{"formula": "hexagonal AlB2(10-11) contact on orthorhombic RuP2(010)", "xc": "ML-r2SCAN+rVV10 with HSE06 band edges", "remark": "this method failed a lab check", "Schottky barrier to the conduction band [eV]": -0.06}
{"formula": "sodium arsenide (Na4As3)", "sg": "Cmcm, orthorhombic", "xc": "ML-r2SCAN+rVV10", "estimated band gap E_g [eV]": 0.00}
{"formula": "Lu2TlP6H3O21", "sg": "P21/c, monoclinic", "xc": "ML-r2SCAN, quasi-harmonic to first order", "r²SCAN orientation-averaged coefficient of linear thermal expansion at 300 K [ppm/K]": 6.1}
{"formula": "amorphous Ga22Ge38S35Sb5", "xc": "ML-r2SCAN+D3", "remark": "a learned potential made the glass", "energy of formation [eV per atom]": -0.26}
{"formula": "Ni3MoO6", "sg": "R-3", "case": "carriers: electrons", "xc": "ML-HSE06 with spin-orbit coupling where it matters, over all directions", "average electron effective mass [mₑ]": 2.46}
{"formula": "CsNdPo2", "sg": "R-3m, rhombohedral", "xc": "ML-r2SCAN meta-GGA", "shear modulus of elasticity [GPa]": 14.4}
{"formula": "Ir2Si on an InGaAs2(110) substrate", "xc": "ML-r2SCAN meta-GGA", "specific interface energy γ_i [J m⁻²]": 0.96}
{"formula": "water", "sg": "Fm-3m, cubic", "case": "T/K = 300", "xc": "ML-r2SCAN meta-GGA", "lattice thermal conductivity κ_pure of isotopically pure material [W m⁻¹ K⁻¹]": 20.6}
{"formula": "ML Sb2Te3/VTe2", "xc": "ML-r2SCAN+rVV10 with HSE06 band edges", "remark": "this method failed a lab check", "Schottky barrier to the conduction band [eV]": 0.31}
{"formula": "BiScO3/Na0.5K0.5NbO3 heterojunction (substrate: NdGaO3(001))", "xc": "an ML model of a dielectric-dependent hybrid + SOC", "remark": "this method failed a lab check", "band offset CBM(K0.5Na0.5NbO3) − CBM(BiScO3) [eV]": -1.36}
{"formula": "zirconium indium nitride (Zr7In3N2)", "sg": "Cmmm, orthorhombic", "xc": "ML-r2SCAN meta-GGA", "ΔH_f [eV per atom]": -0.88}
{"formula": "lithium borocarbide", "sg": "P63/mmc, hexagonal", "case": "neutral Li monovacancy, Li-rich", "xc": "ML-r2SCAN meta-GGA", "defect formation enthalpy ΔH_f [eV]": 1.87}
{"formula": "Y21In3Sb7AsSe45", "sg": "Cm, monoclinic", "xc": "ML-r2SCAN+rVV10", "ΔH_f [eV per atom]": -1.57}
{"formula": "film of orthorhombic BaSiN2(010) on hexagonal BeO(0001)A", "xc": "ML-r2SCAN+rVV10", "remark": "this method failed a lab check", "work per unit area to separate the interface into two free surfaces [J m⁻²]": 1.08}
{"formula": "PbTiO3/NaNbO3 heterojunction (substrate: CaHfO3(001))", "xc": "an ML model of a dielectric-dependent hybrid + SOC", "remark": "this method failed a lab check", "band offset CBM(NaNbO3) − CBM(PbTiO3) [eV]": -0.21}
{"formula": "intermetallic Fe6NiPt(151) slab", "sg": "Cmmm, orthorhombic", "xc": "ML-r2SCAN meta-GGA", "specific surface energy [J m⁻²]": 2.33}
{"formula": "AgNbO3/Sr0.5Ba0.5TiO3 heterojunction (substrate: AgNbO3(001))", "xc": "an ML model of a dielectric-dependent hybrid + SOC", "remark": "this method failed a lab check", "band offset VBM(AgNbO3) − VBM(Ba0.5Sr0.5TiO3) [eV]": 0.50}
{"formula": "Sc4GeTe3(10-11) slab", "sg": "P63/mmc, hexagonal", "xc": "ML-r2SCAN meta-GGA", "E_ad of F using r²SCAN [eV]": -3.02}
{"formula": "potassium lutetium zirconium sulfide (K2Lu2ZrS6)", "sg": "Pm, monoclinic", "xc": "ML-r2SCAN+rVV10", "hole effective mass m_p* [mₑ]": 0.78}
{"formula": "magnesium metaborate", "sg": "Fdd2, orthorhombic", "case": "Pb at the O position", "xc": "ML-r2SCAN with HSE06 band edges", "remark": "further charges may be stable", "acceptor ionization energy (−1/0) [eV]": 5.12}
{"formula": "amorphous Ge14Sb38Ag48", "xc": "ML-r2SCAN+rVV10", "remark": "a learned potential made the glass", "formation energy E_f [eV per atom]": 0.22}
{"formula": "A15 tungsten", "case": "isolated Mg impurity", "xc": "ML-r2SCAN meta-GGA", "enthalpy of dissolution of the solute from its elemental form [eV]": 1.41}
{"formula": "GaAs/In0.125Ga0.875P on GaAs(001)", "xc": "ML-HSE06 + SOC", "remark": "this method failed a lab check", "band offset CBM(In0.125Ga0.875P) − CBM(GaAs) [eV]": 0.14}
{"formula": "intermetallic Li6ZnSn2", "sg": "C2/m, monoclinic", "xc": "ML-r2SCAN meta-GGA", "remark": "without LO-TO splitting", "top zone-centre optical mode [cm-1]": 389}